crystal; space group; system; method; remark; result
BaNb₃O₆ (barium niobium oxide); P6₃22; (213̄0)-oriented surface; ML-r2SCAN+rVV10; -; work function 3.16 eV
Cu₂SrSiS₄; I222; -; ML-DFT-r2SCAN; -; hole mass 0.54 m_e
Sr₃CaGa₄O₁₂ (strontium calcium gallium oxide); Im3̄m; -; ML-DFT-HSE06; -; predicted band gap 0.00 eV
a-(ZnO)₀.₇₅₆(SiO₂)₀.₂₀₇(P₂O₅)₀.₀₃₆; -; -; ML-r2SCAN+rVV10; a learned potential made the glass; Young's modulus 82 GPa
Th2ScH6; I4/mmm; -; ML-DFT-r2SCAN; -; bulk modulus 99 GPa
BaMg₃TiN₄ (barium magnesium titanium nitride); I4₁/a; point defect Nb(Ti), at the chemical potential limit most favorable to the defect; ML-r2SCAN with HSE06 band edges; further charges may be stable; formation energy with Fermi level in mid gap -0.26 eV
K(110) on a SiGe(110) substrate; -; -; ML-r2SCAN+rVV10 with HSE06 band edges; this method failed a lab check; electron barrier 0.86 eV
Ti(112̄0)–monolayer InSe interface; -; -; ML-r2SCAN+rVV10; -; unrelaxed work of separation 5.72 J/m²
SnHf₂Ge₃O₈; P3m1; -; ML-r2SCAN+rVV10; -; formation energy -2.32 eV per atom
Ti₄Be₅Si₃ (titanium beryllium silicide); P2; -; ML-DFT-r2SCAN; -; plasma frequency 2.96 eV
ScNiRhPt intermetallic; Pmmm; (100)-oriented surface; ML-DFT-r2SCAN; -; surface energy 2.14 J/m²
Ir(111)/calcium hexaboride-structured YB₆(111); -; -; ML-r2SCAN+rVV10; this method failed a lab check; work of separation 3.29 J/m²